YMn2BC (Cmcm); ML-DFT (r2SCAN); largest magnetic moment from the spin density integrated over an atomic sphere: 1.83 μ_B
BiFeS2Br (C2/m); ML-DFT (r2SCAN); largest magnetic moment from the spin density integrated over an atomic sphere: 3.44 μ_B
Sr2FePt4Sn3 (P-4m2); ML-DFT (r2SCAN); largest magnetic moment from the spin density integrated over an atomic sphere: 3.30 μ_B
As2CoF8 (P-1); ML-r²SCAN+U+rVV10; largest magnetic moment from the spin density integrated over an atomic sphere: 2.61 μ_B
MnCr2Rh9 (I4/mmm); ML-DFT (r2SCAN); largest magnetic moment from the spin density integrated over an atomic sphere: 3.63 μ_B
C3Na3RbMnO6 (P213); ML-r²SCAN+U+rVV10; largest magnetic moment from the spin density integrated over an atomic sphere: 4.22 μ_B
Ir<sub>4</sub>CuIn<sub>4</sub> (Imm2, no. 44); ML-DFT (r2SCAN); largest magnetic moment from the spin density integrated over an atomic sphere: 0.36 μ_B
CrPd<sub>4</sub>CuGa<sub>2</sub> (P4/mmm, no. 123); ML-DFT (r2SCAN); largest magnetic moment from the spin density integrated over an atomic sphere: 3.52 μ_B
BaIr<sub>4</sub>Sn<sub>6</sub> (I-42m, no. 121); ML-DFT (r2SCAN); largest magnetic moment from the spin density integrated over an atomic sphere: 0.30 μ_B
Zr6Mn2PN10 (Pnma); ML-DFT (r2SCAN); largest magnetic moment from the spin density integrated over an atomic sphere: 2.90 μ_B
La3MnAlSe7 (No. 173); ML-r²SCAN+rVV10; largest magnetic moment from the spin density integrated over an atomic sphere: 4.32 μ_B
Mn<sub>2</sub>HfTaO<sub>8</sub> (C2/m, no. 12); ML-r²SCAN+U; largest magnetic moment from the spin density integrated over an atomic sphere: 3.25 μ_B